Estimated by a model fitted to DFT

Formula & Functional & Remark & Work of separation [J/m²] \\
\hline
fcc Au (100)/chalcopyrite CuInTe2 (001) & ML-r²SCAN+rVV10 & this method failed a lab check: work of separation & 1.43 \\
cubic Li3Sb (111)/hexagonal SrAgP (10-10) & ML-r²SCAN+rVV10 & - & 0.94 \\
CsCl-type HoHg (110)/tetragonal Sn (101) & ML-r²SCAN+rVV10 & - & 1.78 \\
rhombohedral Sb (0001)/monoclinic Pd5B2 (100) & ML-r²SCAN+rVV10 & - & 1.7 \\
cubic Co2MnGa (110)/monoclinic Ta2Se3 (10-1) & ML-r²SCAN+rVV10 & - & 1.34 \\
cubic DyH2 (110)/monoclinic ZrO2 (111) & ML-r²SCAN+rVV10 & this method failed a lab check: work of separation & 1.35 \\
monoclinic HfTe3 (001)/orthorhombic TiSi (001) & ML-r²SCAN+rVV10 & - & 0.98 \\
Fm-3m NiSi2(110) on F-43m AlP(110) & ML-r²SCAN+rVV10 & this method failed a lab check: work of separation & 1.62 \\
fcc Au (110)/hexagonal MoC (11-20) & ML-r²SCAN+rVV10 & - & 2.91 \\
orthorhombic LaYO3 (001)/PbFCl-type LaSF (001) & ML-r²SCAN+rVV10 & - & 0.84 \\
CuPd (110)/Al-terminated Ti2AlN (0001) & ML-r²SCAN+rVV10 & this method has passed no lab check, and failed one on pairs that react & 4.01 \\
cubic Mo3Ge (100)/cubic ScAs (100) & ML-r²SCAN+rVV10 & - & 2.04 \\
I4/mmm TiAl3(101) on P4/mmm NbIr(101) & ML-r²SCAN+rVV10 & - & 4.1 \\
cubic VN (100)/orthorhombic BaZnOS (010) & ML-r²SCAN+rVV10 & this method failed a lab check: work of separation & 0.52 \\
rock-salt TbAs (100)/orthorhombic Ta5B6 (111) & ML-r²SCAN+rVV10 & - & 2.27 \\
cubic Ge (110)/double perovskite Ca3WO6 (10-1) & ML-r²SCAN+rVV10 & - & 1.24 \\
B2 YAg (111)/413 MAX phase AlTi4N3 (0001) & ML-r²SCAN+rVV10 & - & 3.13 \\
L10 MnPt (101)/B2 PrMg (100) & ML-r²SCAN+rVV10 & - & 2.84 \\
trigonal ZrTe2 (0001)/tetragonal InBi (001) & ML-r²SCAN+rVV10 & - & 0.31 \\
hexagonal MnTe (10-10)/rhombohedral TlBiTe2 (0001) & ML-r²SCAN+rVV10 & - & 0.27 \\
rhombohedral CuInO2 (11-20)/tetragonal SnO2 (110) & ML-r²SCAN+rVV10 & - & 1.71 \\
orthorhombic SrSn (001)/cubic TiRu (100) & ML-r²SCAN+rVV10 & - & 2.45 \\
WC-type ZrTe (10-11)/orthorhombic BaH2 (001) & ML-r²SCAN+rVV10 & this method failed a lab check: work of separation & 1.3 \\
cubic Pd13Te3 (100)/rock-salt NaI (100) & ML-r²SCAN+rVV10 & this method failed a lab check: work of separation & 0.73 \\
NaCl-type ThGe (100)/trigonal Ni2In3 (10-10) & ML-r²SCAN+rVV10 & - & 2.31 \\
orthorhombic TiGe2 (001)/trigonal BaMg2Sb2 (0001) & ML-r²SCAN+rVV10 & this method failed a lab check: work of separation & 1.48 \\
monoclinic Ni5Ge3 (100)/tetragonal MnF2 (110) & ML-r²SCAN+rVV10 & this method failed a lab check: work of separation & 0.95 \\
fcc Cu (110)/hexagonal Zn (10-10) & ML-r²SCAN+rVV10 & - & 2.86 \\
F-43m VFeSb(110) on R3m MoS2(0001) & ML-r²SCAN+rVV10 & - & 0.81 \\
orthorhombic LaInO3 (100)/cubic Na2S (110) & ML-r²SCAN+rVV10 & - & 0.84 \\
bcc Na (110)/rhombohedral TlBiTe2 (10-14) & ML-r²SCAN+rVV10 & this method failed a lab check: work of separation & 0.91 \\
tetragonal MoO2 (101)/orthorhombic IrGe (011) & ML-r²SCAN+rVV10 & - & 1.6 \\